| Crystal | Space group | System | Theory | Remark | Result |
|---|---|---|---|---|---|
| Os(0001) on Al-ended Ti2AlN(0001) (211 MAX structure) | - | - | ML-r2SCAN+rVV10 | this method failed a lab check | interfacial work of separation 4.78 J/m² |
| AuAg₇Si₂O₈ | P1, No. 1 | - | ML-r²SCAN | - | valence-band hole effective mass 2.71 m0 |
| AlAs/Al0.5Ga0.5As0.75P0.25 on GaAs(110) | - | - | ML-HSE06 + spin-orbit coupling | this method failed a lab check | conduction band offset ΔE_c (positive if lower in AlAs) 0.19 eV |
| β-In0.5Ga1.5O3/β-Al0.25Ga1.75O3 on β-Al1.5In0.25Ga0.25O3(001) | - | - | an ML model of a dielectric-dependent hybrid + spin-orbit coupling | this method failed a lab check | valence band offset ΔE_v (positive if lower in β-Al₀.₂₅Ga₁.₇₅O₃) 0.20 eV |
| SnSr₂Te₄ | Ama2, No. 40 | - | ML-r2SCAN+rVV10 | - | electron effective mass 0.38 m0 |
| amorphous As36Ge44Te20 | - | - | an ML model of a learned potential | - | mass density 5.08 g/cc |
| amorphous Zr40Si27Hf20Ta13 oxide | - | - | ML-r2SCAN+rVV10 | a learned potential made the glass | energy of formation -3.36 eV per atom |
| Al₂CuO₄ spinel | - | O vacancy, under the most favorable growth conditions for the defect | ML-r2SCAN with HSE06 band edges | further charges may be stable | formation energy for E_F in the middle of the band gap 2.28 eV |